Properties predicted by machine learning for possibly hypothetical materials

Formula, Theory, Interface energy [J/m²]
"ErSb/Si (111) interface, with In segregation", ML-r2SCAN, 0.78
ScRu on SiGe(001), ML-r2SCAN, -0.54
VPd3 on BP(001), ML-r2SCAN, 0.89
Yb3Si5 on AlGaN2(10-10), ML-r2SCAN, 0.98
Pt2Ge/diamond (001) interface, ML-r2SCAN, 4.00
YSn3/c-BN (001) interface, ML-r2SCAN, 3.22
CuS2/SiGe (001) interface, ML-r2SCAN, -0.22
YRh/CdSe (10-10) interface, ML-r2SCAN, -0.83
LaB6 on AlSb(110), ML-r2SCAN, 1.26
YAu on Ge(110), ML-r2SCAN, -0.16
ZrNi3/O-terminated diamond (111) interface, ML-r2SCAN, -4.16
VSi2/GaSb (001) interface, ML-r2SCAN, 1.70
Hf2Si/Ga2AsSb (001) interface, ML-r2SCAN, 0.60
Mg/BAs (001) interface, ML-r2SCAN, -0.05
ScPt/AlAs (001) interface, ML-r2SCAN, 0.49
Sr/InAlAs2 (001) interface, ML-r2SCAN, -2.55